Surrogate-model predictions

crystal & functional & remark & work of separation [J/m²] \\
\hline
Pt(001) on W-ended W2B(001) & surrogate r²SCAN+rVV10 & this method has passed no lab check, and failed one on pairs that react & 6.7 \\
NiSi(111)/CaAg(010) interface & surrogate r²SCAN+rVV10 & - & 2.24 \\
Fm-3m TiC(100) on Fm-3m LiI(100) & surrogate r²SCAN+rVV10 & this method failed a lab check: work of separation & 0.32 \\
VB(010)/HfTe3(001) interface & surrogate r²SCAN+rVV10 & - & 2.28 \\
Ibam Ti6Ge5(011) on R-3c Fe2O3(10-11) & surrogate r²SCAN+rVV10 & this method failed a lab check: work of separation & 3.07 \\
W2C(111)/MgPd(100) interface & surrogate r²SCAN+rVV10 & - & 3.79 \\
I-42d ZnCN2(110) on I4/mmm Sr2TiO4(110) & surrogate r²SCAN+rVV10 & - & 1.07 \\
P63/mmc Ti3Al(20-21) on P63/mmc Nb2AlC(0001) & surrogate r²SCAN+rVV10 & - & 4.8 \\
Ni2B(101)/CaS(100) interface & surrogate r²SCAN+rVV10 & this method failed a lab check: work of separation & 1.45 \\
Pm-3m TmIn3(110) on P-6m2 WN(10-10) & surrogate r²SCAN+rVV10 & - & 1.84 \\
TiN(001) on NbN(110) & surrogate r²SCAN+rVV10 & this method has passed no lab check, and failed one on pairs that react & 2.59 \\
P-3m1 Ta2C(0001) on P-421m BaSe3(100) & surrogate r²SCAN+rVV10 & this method failed a lab check: work of separation & 3.81 \\
YB2(11-20)/PaIr3(111) interface & surrogate r²SCAN+rVV10 & - & 3.54 \\
VH2(111)/Li(100) interface & surrogate r²SCAN+rVV10 & - & 1.31 \\
RbF(100)/PtP2(100) interface & surrogate r²SCAN+rVV10 & - & 0.28 \\
HfMo2(110)/tetragonal ZrO2(100) interface & surrogate r²SCAN+rVV10 & this method failed a lab check: work of separation & 2.8 \\